# Learned estimates of DFT results for real and hypothetical materials (not first-principles results)

At the ML-DFT (r2SCAN) level, zinc hexafluorosilicate (ZnSiF6) (space group P-31c) shows a static relative permittivity of 5.48.
According to ML-r2SCAN+U and HSE06, Nb4V2Fe2O15 (space group C2) has a static relative permittivity of 25.4.
At the ML-r2SCANh level, sodium lanthanum sulfide (NaLaS2) (space group P-4c2) shows a static relative permittivity of 14.9.
According to ML-DFT (r2SCAN), CuAlI4 (space group P-42c) has a static relative permittivity of 5.47.
At the ML-r2SCAN and r2SCAN+rVV10 level, ordered Cs0.5Rb0.5Se0.5S0.5 (space group P-31m) shows a static relative permittivity of 5.84.
According to ML-DFT (r2SCAN), cadmium selenate (CdSeO4) (space group C2/c) has a static relative permittivity of 9.0.
According to ML-DFT (r2SCAN), Ga2Sn3O7 (space group P21/m) has a static relative permittivity of 15.6.
According to ML-DFT (r2SCAN), LaSi2Sb3O10 (space group P-1) has a static relative permittivity of 13.0.
At the ML-r2SCAN+U and HSE06 level, BaVF5 (space group P212121) shows a static relative permittivity of 8.9.
At the ML-DFT (r2SCAN) level, CaMg7Si7SnSb8P8 (space group Immm) shows a static relative permittivity of 15.3.
At the ML-r2SCAN+rVV10 level, Sr3GeTe9Pb5 (space group P-1) shows a static relative permittivity of 69.
According to ML-DFT (r2SCAN), NaLi6SbO6 (space group R-3m) has a static relative permittivity of 8.4.